# Output of a DFT surrogate

Within an ML model of a learned potential, amorphous Si81La13Al6 oxide is found to have a density of 2.74 g/cc.
Within ML-r2SCAN+D3, amorphous As17Si9Sb7Te67 (remark: a learned potential made the glass) is found to have a formation energy per atom of 0.07 eV per atom.
Within ML-GW (G0W0 from HSE06), orthorhombic V6Cr3Ni2Se14 [Pmn2_1] is found to have a predicted Eg of 0.55 eV.
NaAg2PSe3S [Cm] was studied in ML-r2SCAN+rVV10, where its hole effective mass mp* equals 0.61 m_0.
O on the N site (ON) in monoclinic ZnTiN2 [Cc] was studied in ML-r2SCAN with HSE06 band edges (remark: further charges may be stable), where its (+1/0) thermodynamic transition level above the valence band edge equals 2.82 eV.
A vacant O site (VO) in tetragonal BaNi2O2 [I4_1/amd] was studied in ML-DD-RSH-CAM (remark: further charges may be stable), where its (+1/0) thermodynamic transition level above the valence band edge equals 1.17 eV.
amorphous In54Cr23Sn13W10 oxide was studied in ML-r2SCAN with HSE06's shift (remark: a learned potential made the glass; this method failed a lab check), where its predicted Tauc gap energy ET equals 3.35 eV.
The hafnium–yttrium anti-site defect pair in cubic HfYTaPt [F-43m] (charge: 0) was studied in ML-DFT (r2SCAN), where its swap energy ΔE_swap for two nearby atoms equals -0.19 eV.
Within ML-HSE06 with spin–orbit coupling, Al0.75Ga0.25Sb/Al0.875Ga0.125As0.3125Sb0.6875 on InP(001) (remark: this method failed a lab check) is found to have a valence-band offset (first layer minus the second layer) of 0.34 eV.
Within ML-r2SCAN+rVV10, tetragonal Mn2GeBTe4 [I-42m] is found to have an electron effective mass m* of 0.55 m_0.
amorphous HfO2 with a crystalline Pt3Ni overlayer was studied in ML-DFT (r2SCAN) (remark: a learned potential made the glass; this method failed a lab check), where its metal gate effective work function equals 5.19 eV.
Within ML-r2SCAN, quasi-harmonic to first order, tetragonal LaZrSn [P4/nmm] is found to have a r²SCAN orientation-averaged coefficient of linear thermal expansion at room temperature of 9.1 10⁻⁶/K.
Within ML-RPBE, orthorhombic Y7Ir2Bi2(0 1 0) surface [Imm2] is found to have a DFT (RPBE) adsorption energy for O* of -3.17 eV.
the interface between Ti (0001) and Li-ended LiAlO2 (101) (γ-LiAlO2 structure) was studied in ML-r2SCAN+rVV10 with HSE06 band edges, where its φBn equals 1.41 eV.
Within ML-HSE06 with spin–orbit coupling, the Zn0.125Cd0.1875Mg0.6875Se/AlAs1−xSbx (x = 0.3125) heterojunction, strained to In0.9125Al0.0875As (001) (remark: this method failed a lab check) is found to have a valence-band offset (first layer minus the second layer) of -1.53 eV.
monoclinic ZrPoO4 [P2/c] was studied in ML-r2SCANh, where its ε_inf equals 5.58.
Hg0.5Zn0.5S/Al0.8125Ga0.1875As0.875P0.125 on Si(001) was studied in ML-HSE06 with spin–orbit coupling (remark: this method failed a lab check), where its valence-band offset (first layer minus the second layer) equals -0.64 eV.
NaGe2N3 [Cmc21] was studied in ML-DFT (r2SCAN), where its ε_inf equals 4.62.
Within ML-DFT (r2SCAN), cubic Cr4GeTe8 [F-43m] is found to have a compression modulus of 39.7 GPa.
Within ML-DFT (r2SCAN), triclinic GdSc15O24 [P1] is found to have a formation energy per atom of -3.84 eV per atom.
Within ML-r2SCAN+U, tetragonal CuMnMoO6 [P4_2nm] is found to have a predicted Eg of 0.53 eV.
monoclinic Au5InP [Cm] was studied in ML-DFT (r2SCAN), where its shear modulus μ equals 20.5 GPa.
Within ML-DFT (r2SCAN), amorphous Al2O3 with a Mg3Al overlayer (remark: a learned potential made the glass) is found to have an unrelaxed work of separation of 1.63 J/m^2.
Within ML-hybrid DFT (HSE06), Hf3I2O10 [Ima2] (remark: without LO-TO splitting) is found to have a highest Γ-point phonon frequency of 853 cm⁻¹.
MoNi4 in contact with 6H-SiC (0001) was studied in ML-DFT (r2SCAN), where its interface energy E_int equals 1.22 J/m^2.
Si0.73Al0.27OxNy glass (N/(N+O) = 0.33) was studied in an ML model of a learned potential, where its density equals 2.67 g/cc.
Interstitial H in BiAlO3 [C2/c] was studied in ML-hybrid DFT (HSE06) (remark: further charges may be stable), where its (+1/0) thermodynamic transition level above the valence band edge equals 3.40 eV.
Within ML-r2SCAN with HSE06 band edges, Hf5Si3 in contact with Si (110), with Ag segregated at the interface (remark: this method failed a lab check) is found to have a φBn of 0.43 eV.
Within ML-DFT (r2SCAN), Ce6AlSn [Fdd2] is found to have a ħω_p of 1.70 eV.
Within ML-hybrid DFT (HSE06), tetragonal SrAgSCl(1 0 0) surface [P4/nmm] (from the bulk band edges) is found to have an IP of 5.34 eV.
Mn on the Ni site (MnNi) in orthorhombic BaNiO2 [Cmcm] was studied in ML-hybrid DFT (HSE06) (remark: further charges may be stable), where its (+1/0) thermodynamic transition level above the valence band edge equals 1.06 eV.
Within ML-r2SCAN+rVV10, the (20-1) surface of V2Mo3O14 [C2] is found to have an IP of 8.50 eV.